NaLaS$_2$ (R$\bar{3}$m) | ML-hybrid DFT (HSE06) | ε$_{inf}$ 4.61
Sr$_2$ZnSbP (Cmc2$_1$) | ML-DFT (r2SCAN) | electronic part of the relative permittivity at the r²SCAN level 8.8
Ca$_4$TbO(BO$_3$)$_3$ (Cm) | ML-DFT (r2SCAN) | ε$_{inf}$ 3.00
Y$_6$CdSi$_2$S$_{14}$ (P1) | ML-DFT (r2SCAN) | ε$_{inf}$ 6.54